Calculated results with some random noise added

monoclinic hafnium oxide, In–Sc complex (In_Hf–Sc_Hf) by approximate HSE06 (remark: the host may rearrange around In_Hf–Sc_Hf(+1); the host may rearrange around In_Hf(+1)) => association energy for In_Hf^+ + Sc_Hf^0 -> (In_Hf–Sc_Hf)^+ (> 0 is attractive) 0.47 eV
silicon-I, C–Pt complex (C_Si–Pt_Si) by approximate HSE06 => association energy for Fermi level at the valence band maximum (> 0 is attractive) 0.26 eV